Formula & Space group & System & Functional & Remark & Result \\
\hline
LaAsS & Pnma & - & ML-hybrid DFT (HSE06) & - & ε∞ 11 \\
ErBi on Si(110), with segregated As & - & - & ML-r2SCAN with HSE06 band edges & this method failed a lab check; 4f levels left out & n-type barrier height 0.4 eV \\
amorphous Si16As12Se43Te29 & - & - & ML-r2SCAN+rVV10 & a learned potential made the glass & mass density (ρ) 4.3 g/cm^3 \\
amorphous Ge19P9Si3Te69 & - & - & ML-DFT (r2SCAN) & a learned potential made the glass & low-frequency dielectric constant 26 \\
LuNiP & P6_3/mmc & (10-13)-oriented surface & an ML model of the study of adsorption in HSE06 (starting from r2SCAN's structures) & - & fluorine adsorption energy calculated with the HSE06 hybrid functional -2.8 eV \\
ZnSc2Se4 & P63mc & - & ML-r2SCAN+rVV10 & - & estimated energy gap 0.9 eV \\
amorphous 31.6La2O3-34.2HfO2-34.2ZrO2 (mol%) & - & - & ML-r2SCAN+rVV10 & a learned potential made the glass & formation energy E_f -3.7 eV per atom \\
FePt (001) [P4/mmm] deposited on PbSe (111) [Fm-3m] & - & - & ML-r2SCAN+rVV10 & this method failed a lab check & work of separation 1.5 J m-2 \\
Sc2HfNi4Ge2Si2 & Immm & - & ML-DFT (r2SCAN) & - & bulk elastic modulus 155 GPa \\
Co13Pt3 & R-3m & neutral V(Pt), Pt-rich & ML-DFT (r2SCAN) & - & defect formation energy 2.0 eV \\
La2RuIn8 & P4/mmm & - & ML-DFT (r2SCAN) & - & unscreened plasma frequency 4.0 eV \\
CsKCeF6 & P-31c & - & ML-DFT (r2SCAN) & without LO-TO splitting & highest optical phonon frequency at Γ 496 1/cm \\
Hf2SrN3 & P-4m2 & (111)-oriented surface & ML-DFT (r2SCAN) & - & work function 2.4 eV \\
LaScO3/LaAl0.5Sc0.5O3 heterojunction, coherently strained to (001)-oriented SrHfO3 & - & - & an ML model of a dielectric-dependent hybrid+SOC & this method failed a lab check & valence band step from the second layer to the first layer -0.1 eV \\
HgCd2Se2S & Cmc2_1 & (100)-oriented surface & ML-r2SCAN+rVV10 & - & surface energy γ 0.4 J m-2 \\
ZnWO4 & P2/c & neutral W vacancy, W-rich & ML-DFT (r2SCAN) & - & defect formation energy 14.1 eV \\
Mg2SO & P3m1 & neutral O vacancy, O-rich & ML-r2SCAN+rVV10 & - & defect formation energy 6.3 eV \\
Hg0.5Cd0.5Te/Hg0.5625Cd0.4375Te heterojunction, coherently strained to (001)-oriented Hg0.5Cd0.5Te & - & - & ML-HSE06+SOC & this method failed a lab check & conduction band step from the first layer to the second layer -0.1 eV \\
Fe2Se & I4/mcm & interchange of one Se atom and one Fe atom, charge: 0 & ML-DFT (r2SCAN) & - & formation energy of a close antisite pair 3.1 eV \\
Au2(Te2O5)(TeO3)2 & C2/c & H(i) & ML-hybrid DFT (HSE06) & further charges may be stable & charge-state transition level (0/−) referenced to the VBM 2.6 eV \\
AcNi2As2 & C2/c & - & ML-r2SCAN, from the Fermi surface & - & directionally averaged Drude plasma energy 2.9 eV \\
amorphous Al46B30Si24 oxynitride with 16% N & - & - & ML-DFT (r2SCAN) & a learned potential made the glass & low-frequency dielectric constant 6.2 \\
amorphous 69Nb2O5-31B2O3 (mol%) & - & - & ML-r2SCAN with HSE06's shift & a learned potential made the glass; this method failed a lab check & estimated Tauc band gap 4.2 eV \\
nitrogen in aluminum at 800 K & - & - & ML-DFT (r2SCAN) & - & grain boundary segregation free energy -0.3 eV \\
SmRhGe & Pnma & (100)-oriented surface & ML-DFT (r2SCAN) & - & work function 2.5 eV \\
Mn3Co2Ge5 & P2/m & (101)-oriented surface & ML-DFT (r2SCAN) & - & H adsorption energy (r2SCAN) -0.4 eV \\
Co & Im-3m & dilute Ag solute & ML-DFT (r2SCAN) & - & solution enthalpy referenced to the pure solute element 1.8 eV \\
Hf3Al3C5 (0001) [P6_3/mmc]/ZnS (100) [F-43m] interface & - & - & ML-r2SCAN+rVV10 with HSE06 band edges & this method failed a lab check & n-type barrier height 1.3 eV \\
β-wolfram & - & dilute Ge impurity & ML-DFT (r2SCAN) & - & solution enthalpy referenced to the pure solute element 0.8 eV \\
O22H12As6CoS4 & P-1 & - & ML-hybrid DFT (HSE06) & - & estimated energy gap 4.3 eV \\
amorphous 55.9Al2O3-24.3Ta2O5-19.8SiO2 (mol%) & - & - & ML-r2SCAN+rVV10 & a learned potential made the glass & E-modulus 120 GPa \\
Sr4As2O & I4/mmm & - & ML-r2SCAN and r2SCAN+rVV10 & - & ε∞ 6.7 \\